# Neural-network predictions for known or invented materials (not first-principles results)

[ML-r2SCAN meta-GGA] Cs2Mg3O4 (space group C2/c, monoclinic): formation energy from the elements = -2.28 eV/atom
[ML-r²SCAN+rVV10] KRh2Sb2 (space group I4/mmm, tetragonal): bulk elastic modulus = 43.1 GPa
[an ML model of a dielectric-dependent hybrid+SOC] LaScO3–SrGeO3 heterointerface on SrTiO3(001) (remark: this method failed a lab check): valence band discontinuity ΔEv (positive if higher in LaScO3) = 0.06 eV
[ML-r2SCAN meta-GGA] AuPd2Si4 (space group R-3m, rhombohedral): bulk elastic modulus = 138 GPa